Surrogate-model predictions

| compound | theory | remark | result |
|---|---|---|---|
| NdCd(100) grown on cubic carbon(100) | ML-r2SCAN+rVV10 | this method failed a lab check: work of separation | separation work 4.53 J/m2 |
| Fdd2 Y3Ge5(010) on R-3m CaCN2(01-12) | ML-r2SCAN+rVV10 | this method failed a lab check: work of separation | separation work 0.77 J/m2 |
| Ti3AlC(100) grown on lithium fluoride (100) | ML-r2SCAN+rVV10 | this method failed a lab check: work of separation | separation work 1.11 J/m2 |
| ytterbium disilicide (11-20) grown on calcium oxide (100) | ML-r2SCAN+rVV10 | this method failed a lab check: work of separation | separation work 0.83 J/m2 |
| Pm-3m TiTc(110) on I4/mmm MoSi2(110) | ML-r2SCAN+rVV10 | - | separation work 4.94 J/m2 |
| yttrium scandate (001) grown on hafnium silicate (101) | ML-r2SCAN+rVV10 | - | separation work 1.87 J/m2 |
| I4/mmm TiGa3(001) on P63/mmc WS2(0001) | ML-r2SCAN+rVV10 | this method failed a lab check: work of separation | separation work 0.88 J/m2 |
| interface between lanthanum(111) and rhodium silicide (110) (FeSi type) | ML-r2SCAN+rVV10 | this method has passed no lab check, and failed one on pairs that react | ideal work of separation (W_sep) 3.09 J/m2 |
| chromium(110) grown on scandium trialuminide (100) | ML-r2SCAN+rVV10 | - | separation work 3.4 J/m2 |
| Pnma Cr3C2(100) on Fm-3m ErAs(100) | ML-r2SCAN+rVV10 | - | separation work 2.57 J/m2 |
| cadmium(0001) grown on YZn(110) | ML-r2SCAN+rVV10 | - | separation work 1.77 J/m2 |
| dihafnium silicide (211) grown on calcium(100) | ML-r2SCAN+rVV10 | - | separation work 1.83 J/m2 |
| SrSn(010) grown on iridium(100) | ML-r2SCAN+rVV10 | - | separation work 2.69 J/m2 |
| YMg(110) grown on platinum manganese (101) | ML-r2SCAN+rVV10 | - | separation work 2.95 J/m2 |
| dimolybdenum nitride (100) grown on AlInAs2(001) [zincblende (100)] | ML-r2SCAN+rVV10 | this method failed a lab check: work of separation | separation work 1.66 J/m2 |
| interface between niobium(110) and TiSi-terminated pentatitanium trisilicide (10−11) (Mn5Si3 type) | ML-r2SCAN+rVV10 | this method has passed no lab check, and failed one on pairs that react | ideal work of separation (W_sep) 3.67 J/m2 |
| niobium carbide (100) grown on molybdenum disilicide (110) | ML-r2SCAN+rVV10 | - | separation work 2.53 J/m2 |
| tantalum carbide (100) grown on chromium(100) | ML-r2SCAN+rVV10 | - | separation work 2.52 J/m2 |
| neodymium monoselenide (100) grown on tungsten monoboride (112) | ML-r2SCAN+rVV10 | - | separation work 2.31 J/m2 |
| iron monostannide (10-10) grown on lanthanum hexaboride (111) | ML-r2SCAN+rVV10 | - | separation work 1.59 J/m2 |
| dinickel silicide (001) grown on gold(110) | ML-r2SCAN+rVV10 | - | separation work 2.89 J/m2 |
| titanium carbide (100) grown on magnesium germanide (111) | ML-r2SCAN+rVV10 | this method failed a lab check: work of separation | separation work 1.23 J/m2 |
| vanadium diboride (10-12) grown on potassium(100) | ML-r2SCAN+rVV10 | - | separation work 1.28 J/m2 |
| interface between rhenium(0001) and zinc oxide (11−20) (wurtzite type) | ML-r2SCAN+rVV10 | this method failed a lab check: a work of adhesion's change between two substrates | ideal work of separation (W_sep) 2 J/m2 |